A fitted model's guesses (not simulated directly)

amorphous Se-Ge-Te-S (35 at.% Ge, 17 at.% Te and 7 at.% S, balance Se); ML-DFT (r2SCAN) (remark: a learned potential made the glass); low-frequency dielectric constant 12
amorphous tungsten hafnium zinc oxide (W<sub>0.76</sub>Hf<sub>0.13</sub>Zn<sub>0.11</sub>O<sub>2.65</sub>); ML-DFT (r2SCAN) (remark: a learned potential made the glass); low-frequency dielectric constant 11
amorphous hafnium lutetium tantalum zirconium oxide (Lu/(Hf+Lu+Ta+Zr) = 0.19, Ta/(Hf+Lu+Ta+Zr) = 0.08, Zr/(Hf+Lu+Ta+Zr) = 0.06); ML-DFT (r2SCAN) (remark: a learned potential made the glass); low-frequency dielectric constant 19
amorphous Zr-Si-Hf-O (cation ratio Zr:Si:Hf = 72:25:3); ML-DFT (r2SCAN) (remark: a learned potential made the glass); low-frequency dielectric constant 17
amorphous boron sodium aluminum zirconium oxide (Na/(B+Na+Al+Zr) = 0.23, Al/(B+Na+Al+Zr) = 0.23, Zr/(B+Na+Al+Zr) = 0.08); ML-DFT (r2SCAN) (remark: a learned potential made the glass); low-frequency dielectric constant 6.3
amorphous SiBAlON (25 at.% Si, 8.6 at.% B, 2.1 at.% Al, 60.4 at.% O and 3.9 at.% N); ML-DFT (r2SCAN) (remark: a learned potential made the glass); low-frequency dielectric constant 4.0
amorphous Si82Al18 oxynitride with 62% N; ML-DFT (r2SCAN) (remark: a learned potential made the glass); low-frequency dielectric constant 8
amorphous Se74Zn11Sn8Bi7 oxide; ML-DFT (r2SCAN) (remark: a learned potential made the glass); low-frequency dielectric constant 11
amorphous Se-Ge-P-S (39 at.% Ge, 9 at.% P and 6 at.% S, balance Se); ML-DFT (r2SCAN) (remark: a learned potential made the glass); low-frequency dielectric constant 15
amorphous Te-Zr-Se (27 at.% Zr and 20 at.% Se, balance Te); ML-DFT (r2SCAN) (remark: a learned potential made the glass); low-frequency dielectric constant 23
amorphous Hf71Al24Si5 oxynitride with 12% N; ML-DFT (r2SCAN) (remark: a learned potential made the glass); low-frequency dielectric constant 17
amorphous indium zinc silicon boron oxide (Zn/(In+Zn+Si+B) = 0.23, Si/(In+Zn+Si+B) = 0.18, B/(In+Zn+Si+B) = 0.14); ML-DFT (r2SCAN) (remark: a learned potential made the glass); low-frequency dielectric constant 11
amorphous Sr63Ge28Zr9 oxide; ML-DFT (r2SCAN) (remark: a learned potential made the glass); low-frequency dielectric constant 13
amorphous Mg50Ta50 oxynitride with 24% N; ML-DFT (r2SCAN) (remark: a learned potential made the glass); low-frequency dielectric constant 17
amorphous zirconium hafnium aluminum oxide (Hf/(Zr+Hf+Al) = 0.3, Al/(Zr+Hf+Al) = 0.11); ML-DFT (r2SCAN) (remark: a learned potential made the glass); low-frequency dielectric constant 21
amorphous Si9Ge9Te36Se46; ML-DFT (r2SCAN) (remark: a learned potential made the glass); low-frequency dielectric constant 13
amorphous Sn48Zr44Zn8 oxide; ML-DFT (r2SCAN) (remark: a learned potential made the glass); low-frequency dielectric constant 18
amorphous La62Hf38 oxide; ML-DFT (r2SCAN) (remark: a learned potential made the glass); low-frequency dielectric constant 23
amorphous SiCaON (25.9 at.% Si, 14 at.% Ca, 48.7 at.% O and 11.4 at.% N); ML-DFT (r2SCAN) (remark: a learned potential made the glass); low-frequency dielectric constant 8
amorphous La51Ba34Fe11Te4 oxide; ML-DFT (r2SCAN) (remark: a learned potential made the glass); low-frequency dielectric constant 20
amorphous niobium tungsten barium oxide (Nb<sub>0.76</sub>W<sub>0.14</sub>Ba<sub>0.1</sub>O<sub>2.42</sub>); ML-DFT (r2SCAN) (remark: a learned potential made the glass); low-frequency dielectric constant 19
amorphous Ca22.8Ta19.4O30.6N27.2; ML-DFT (r2SCAN) (remark: a learned potential made the glass); low-frequency dielectric constant 17
amorphous gallium tin indium zinc oxide (Sn/(Ga+Sn+In+Zn) = 0.22, In/(Ga+Sn+In+Zn) = 0.2, Zn/(Ga+Sn+In+Zn) = 0.17); ML-DFT (r2SCAN) (remark: a learned potential made the glass); low-frequency dielectric constant 14
amorphous Si55Al45 oxynitride with 27% N; ML-DFT (r2SCAN) (remark: a learned potential made the glass); low-frequency dielectric constant 7.1